compound & symmetry & case & theory & specific surface energy [J m-2] \\
\hline
Y3AsP2 & P-3m1 & (10-12) surface & ML-r2SCAN meta-GGA & 0.80 \\
strontium stannate(100) surface & Pm-3m & - & ML-r2SCAN meta-GGA & 1.25 \\